In place of calculations or measurements, all entries below give a machine-learned model's estimate of what the named method would yield. Some random noise has been added.

For a system consisting of the Re (hcp)/Si(001) interface with a single Co interstitial (remark: an idealized interface), the estimated r2SCAN interface segregation energy (referenced to the dopant inside the semiconductor, negative if the best interface site attracts it) is about -2.9 eV.
The table lists the estimated r2SCAN segregation energy (final minus initial energy as the dopant leaves the semiconductor interior for the best interface site) for PtGa2 (fluorite type) on SiGe(110) with interstitial Na at the interface (remark: an idealized interface) as about -1.72 eV.
If you need the interfacial segregation energy for substitutional S on the Si site in the interfacial region of Cr/Si(001) (remark: an idealized interface), estimated r2SCAN gives about -2.2 eV.
For the interface segregation energy for Bi substituting for Ge where VGe2 meets Ge(110) (remark: an idealized interface), the estimated r2SCAN value is -1.56 eV.
Note that the estimated r2SCAN interface segregation energy (lowest-energy interface site minus semiconductor bulk site) for a single Ta interstitial at the interface that Si(110) forms with PtGe2 (remark: an idealized interface) is about -1.4 eV.
Note on the Cu interstitial at the junction of Mo3Si and Si(111) (remark: an idealized interface): energy of segregation (dopant at the optimal interface site minus dopant in the semiconductor) with estimated r2SCAN is -1.1 eV.
System: one F atom in an interstitial position at the junction of La and Si(111) (remark: an idealized interface); functional: estimated r2SCAN; segregation energy (dopant energy at the best interface site minus that inside the semiconductor): about -4.14 eV.
For a system consisting of Mg on a host lattice site sitting between the ScIn3 film and the Si(001) surface (remark: an idealized interface), the estimated r2SCAN segregation energy (dopant energy at the best interface site minus that inside the semiconductor) is -2.7 eV.
Property: interface segregation energy (lowest-energy interface site minus semiconductor bulk site); system: interstitial Mn at the plane of contact between Yb (fcc) and SiGe(001) (remark: an idealized interface); estimated r2SCAN value: about -2.62 eV.
